These calculated values have been blurred a little, so none is exact

compound	case	method	remark	result
3C-SiC	N on C's site next to a vacancy of Si	approximate HSE06	-	0/-1 thermodynamic level below the CBM 0.91 eV
wurtzite GaN	complex of Be in place of one Ga atom and substitutional P on the N sublattice	approximate HSE06	Be_Ga–P_N can rearrange into a lower defect	depth of the 0/-1 level below the CBM 1.9 eV